Surrogate-model predictions

{"formula": "wurtzite ZnO", "sg": "P63mc", "case": "substitutional Ge on the Zn site as a nearest neighbour of an interstitial Cr atom", "xc": "ML-HSE06", "energy gain upon Ge_Zn(+2) + Cr_i(+2) → Ge_Zn–Cr_i(+4) [eV]": -1.65}
{"formula": "ZB GaAs", "case": "Li_Ga-Si_As complex", "xc": "surrogate HSE06", "binding energy when E_F lies at mid-gap [eV]": -0.47}
{"formula": "4H-SiC", "case": "substitutional Se on the C sublattice beside an O atom occupying a C site", "xc": "ML-HSE06", "binding energy (positive if they attract) (O_C(0) + Se_C(+1) → O_C–Se_C(+1)) [eV]": 1.16}
{"formula": "α-Al2O3", "case": "C-on-Al substitution paired with Cu occupying one Al site at nearest-neighbour distance", "xc": "ML-estimated HSE06", "remark": "shallow levels aren't counted", "thermodynamic 0/-1 level above the valence band [eV]": 3.32}
{"formula": "diamond cubic Si", "sg": "Fd-3m", "case": "complex of F on the Si sublattice and B occupying one Si site at nearest-neighbour separation", "xc": "estimated HSE06", "reaction energy gain for B_Si(-1) + F_Si(+2) → B_Si–F_Si(+1) [eV]": 1.28}
{"formula": "monoclinic HfO2", "sg": "P21/c", "case": "Nb substituting for Hf next to the F_O substitutional defect", "xc": "surrogate HSE06", "binding energy for F_O(-1) + Nb_Hf(-1) → F_O–Nb_Hf(-2) [eV]": 0.27}
{"formula": "beta-Ga2O3", "sg": "C2/m", "case": "vacancy of Ga next to interstitial Co", "xc": "ML-predicted HSE06", "remark": "shallow levels aren't counted", "ε(+2/+1) referenced to the valence band edge [eV]": 0.99}
{"formula": "Si2N2O", "sg": "Cmc21", "case": "1NN complex of Cl substituting for O with Te occupying one O site", "xc": "surrogate HSE06", "charge-conserving binding energy for Cl_O(-1) + Te_O(-2) → Cl_O–Te_O(-3) [eV]": -0.47}